# Predictions of a model fitted to DFT

* Y3Au3Bi4 (space group I-43d, No. 220), C_Bi center, optimal growth conditions for forming the defect: ML-r²SCAN+rVV10 with HSE06 band edges (remark: further charges may be stable) formation energy for E_F in the middle of the band gap 4.27 eV
* LaNbO4 (space group C2/c, No. 15), Mo_Nb center, optimal growth conditions for forming the defect: ML-r²SCAN with HSE06 band edges (remark: further charges may be stable) formation energy for E_F in the middle of the band gap -1.20 eV
* Na2PbO2 (space group P-1, No. 2), Au_Pb center: an ML model of the study of a defect (r²SCAN+rVV10, against HSE06's band edges, with one trapped carrier's self-interaction removed) (remark: further charges may be stable) ΔH_f of the defect at E_F = E_VBM + E_g/2 in its most favorable growth limit 0.89 eV
* Cu₂BeSiTe₄ (space group I-42m), Sm substitutional on Cu, in the growth that favours it most: ML-r²SCAN+rVV10 with HSE06 band edges (remark: further charges may be stable) formation energy for E_F in the middle of the band gap 3.31 eV
* CuInGeSe4 (space group I-4, No. 82), Ga_Ge center, optimal growth conditions for forming the defect: ML-r²SCAN+rVV10 with HSE06 band edges (remark: further charges may be stable) formation energy for E_F in the middle of the band gap 0.14 eV
* Ca2LaYSnO8 (space group P4_122, No. 91), Ca_Sn center, optimal growth conditions for forming the defect: ML-r²SCAN with HSE06 band edges (remark: further charges may be stable) formation energy for E_F in the middle of the band gap 1.07 eV
* K2Y4Sn2S11 (space group P4/ncc, No. 130), As_S center: an ML model of the study of a defect (r²SCAN+rVV10, against HSE06's band edges) (remark: further charges may be stable) ΔH_f of the defect at E_F = E_VBM + E_g/2 in its most favorable growth limit 1.73 eV
* ordered Mg0.5Hg0.5SiP2 (space group I-4, No. 82), In_Mg center, optimal growth conditions for forming the defect: ML-r²SCAN with HSE06 band edges (remark: further charges may be stable) formation energy for E_F in the middle of the band gap 0.07 eV
* ordered Mg0.75Zn0.25Te (space group P-43m, No. 215), Ho_Zn center, optimal growth conditions for forming the defect: ML-r²SCAN+rVV10 with HSE06 band edges (remark: further charges may be stable) formation energy for E_F in the middle of the band gap 1.04 eV
* Hf2RuPdBi2 (space group I-42d, No. 122), K_i center, optimal growth conditions for forming the defect: ML-r²SCAN with HSE06 band edges (remark: further charges may be stable) formation energy for E_F in the middle of the band gap 4.68 eV
* YSc3Se6 (space group P2_1/m, No. 11), Pr_Y center, optimal growth conditions for forming the defect: ML-r²SCAN with HSE06 band edges (remark: further charges may be stable) formation energy for E_F in the middle of the band gap 0.03 eV
* Zn2SnS4 (space group I-4, No. 82), V_S center, optimal growth conditions for forming the defect: ML-r²SCAN+rVV10 with HSE06 band edges (remark: further charges may be stable) formation energy for E_F in the middle of the band gap 1.46 eV
* Ba2AlTaS6 (space group R-3m), Ta on Al's site, in the growth that favours it most: ML-r²SCAN+rVV10 with HSE06 band edges (remark: further charges may be stable) formation energy for E_F in the middle of the band gap -0.69 eV
* ordered Sn0.5Ge0.25Si0.25 (space group I-42d, No. 122), B_i center: an ML model of the study of a defect (r²SCAN, against HSE06's band edges) (remark: further charges may be stable) ΔH_f of the defect at E_F = E_VBM + E_g/2 in its most favorable growth limit 3.75 eV
* MgGa2O4 (space group P4_122, No. 91), Li_Mg center, optimal growth conditions for forming the defect: ML-r²SCAN with HSE06 band edges (remark: further charges may be stable) formation energy for E_F in the middle of the band gap 0.95 eV
* ordered ScPtSb0.5As0.5 (space group Pm, No. 6), Pt_Sc center, optimal growth conditions for forming the defect: ML-r²SCAN with HSE06 band edges (remark: further charges may be stable) formation energy for E_F in the middle of the band gap 1.98 eV
* Ca3SeS2 (space group P-3m1, No. 164), Se_S center, optimal growth conditions for forming the defect: ML-r²SCAN with HSE06 band edges (remark: further charges may be stable) formation energy for E_F in the middle of the band gap 0.00 eV
* ordered CsIn0.5Ga0.5Se2 (space group I-4, No. 82), V_In center, optimal growth conditions for forming the defect: ML-r²SCAN+rVV10 with HSE06 band edges (remark: further charges may be stable) formation energy for E_F in the middle of the band gap 1.57 eV
* K4WO5 (space group P-1), Th on K's site, in the growth that favours it most: ML-r²SCAN with HSE06 band edges (remark: further charges may be stable) formation energy for E_F in the middle of the band gap -0.69 eV
* MgBe3Se4 (space group I-42m), interstitial Be, in the growth that favours it most: ML-r²SCAN+rVV10 with HSE06 band edges (remark: further charges may be stable) formation energy for E_F in the middle of the band gap 2.35 eV
* LiAuF4 (space group C2/c, No. 15), Ga_i center, optimal growth conditions for forming the defect: ML-r²SCAN with HSE06 band edges (remark: further charges may be stable) formation energy for E_F in the middle of the band gap 3.38 eV
* Ba5Al2Se8 (space group Cmce, No. 64), Al_Ba center, optimal growth conditions for forming the defect: ML-r²SCAN+rVV10 with HSE06 band edges (remark: further charges may be stable) formation energy for E_F in the middle of the band gap 1.49 eV
* Sr5P8 (space group C2/m, No. 12), H_i center, optimal growth conditions for forming the defect: ML-r²SCAN+rVV10 with HSE06 band edges (remark: further charges may be stable) formation energy for E_F in the middle of the band gap 1.01 eV
* Al2GeSe (space group I-42d, No. 122), Cr_Al center, optimal growth conditions for forming the defect: ML-r²SCAN with HSE06 band edges (remark: further charges may be stable) formation energy for E_F in the middle of the band gap 2.00 eV